## YSc3C3 [P-31m]
ML-r²SCAN results
shear modulus: 65 GPa

## AsFePd [P2₁/m], v_Fe migration, path: the easiest
ML-r2SCAN on a learned potential's paths results
migration barrier: 1.10 eV

## hexagonal ScB₂ (0001) on a cubic LaSn₃ (111) substrate
ML-r2SCAN+rVV10 results
remark: this method failed a lab check
work of separation: 2.83 J/m²

## AuBiC₂Ga₇Sr₄ [P4/mmm]
ML-r²SCAN results
plasma frequency: 3.30 eV

## C₁₃H₁₀O₃ [P3̄]
ML-r2SCAN+rVV10 results
hole mass: 7.6 m_e

## Bi₂CsCuSe₄ [Cmc2₁]
ML-r2SCAN+rVV10 results
mean electron effective mass: 0.277 electron masses

## cubic HfN (100)/rhombohedral NaHF₂ (011̄2)
ML-r2SCAN+rVV10 with HSE06 band edges results
remark: this method failed a lab check
electron barrier: 0.94 eV

## hexagonal Dy (101̄0)/cubic HgF₂ (111)
ML-r2SCAN+rVV10 with HSE06 band edges results
remark: this method failed a lab check; 4f levels left out
electron barrier: -0.21 eV